Task: estimate the ML-DFT-r2SCAN result for LiMoO2(NbO4) in P21/c.
Answer: CBM effective mass 4.5 m_e

Task: estimate the ML-DFT-r2SCAN result for ScCrS3 in R-3.
Answer: CBM effective mass 1.52 m_e